# A fitted model's guesses for materials that may not exist (not simulated directly)

With ML-r2SCAN+rVV10, we obtain for NdGa2(10-11) [P6/mmm] grown on In(001) [I4/mmm] (remark: this method failed a lab check) a W_sep of 1.46 J/m^2.
With ML-HSE06 hybrid DFT, we obtain for Zn on Ge's site in GeO in Pca21 (remark: further charges may be stable) a (1-/0) level relative to the valence band maximum of 1.82 eV.
Calculations on interstitial Tl in SbAsS3 in Pnma with an ML model of the study of a defect (r2SCAN+rVV10, against HSE06's band edges) (remark: further charges may be stable) yield a defect formation energy for a midgap Fermi level, minimized over the allowed atomic chemical potentials of 1.23 eV.
With ML-r2SCAN meta-GGA, we obtain for monoclinic BaZn5Cd3Hg15Te24 in C2/m an isotopically pure average lattice thermal conductivity at 300 K (r2SCAN, BTE) of 0.34 W/(m·K).
Calculations on a (111)-oriented surface of tetragonal La6Y5In5O2 in I4/mcm with ML-r2SCAN+rVV10 yield an electron work function of 3.27 eV.
Calculations on tetragonal CdAgInF6 in P42nm with ML-r2SCAN meta-GGA yield an εs of 6.45.
Calculations on a NiAs/InP(110) Schottky contact with ML-r2SCAN with HSE06 band edges (remark: this method failed a lab check) yield an n-type barrier height of 0.35 eV.
With ML-r2SCAN+rVV10 with HSE06 band edges, we obtain for N on Se's site in In2TeSe4 in I4/m (in the growth that favours it most) (remark: further charges may be stable) a formation energy with the Fermi level at midgap of 3.29 eV.